Estimated by a model fitted to DFT

sapphire (aluminum(III) oxide), (Ba(Al) + Cl(O)) complex by estimated HSE06 → E_b (E_F at midgap, isolated defects minus complex) 1.2 eV